## monoclinic FeTaO4 (iron(III) tantalate) in P21/c, #14, (110) surface
ML-r2SCAN+U results
ionization energy: 7.7 eV

## In6MoO12 in P-1, (13-1) surface
ML-r2SCAN results
ionization energy: 6.9 eV

## Sr4Sc4Bi2O13 in Pca21, (010) surface
ML-r2SCAN results
ionization energy: 5.2 eV

## rhombohedral NiSn(BiO3)2(10-14) slab in R-3, #148
ML-r2SCAN+U results
ionization energy: 5.8 eV

## trigonal Rb2Se2O7(10-10) slab in P-3m1, #164
ML-r2SCAN results
ionization energy: 7.1 eV

## hexagonal InGa3P4(10-10) slab in P63mc, #186
ML-r2SCAN results
ionization energy: 5.5 eV

## orthorhombic AgAuS(010) slab in Cmce, #64
ML-r2SCAN results
ionization energy: 5.6 eV

## monoclinic ScRhO3(102) slab in P21/c, #14
ML-r2SCAN results
ionization energy: 4.8 eV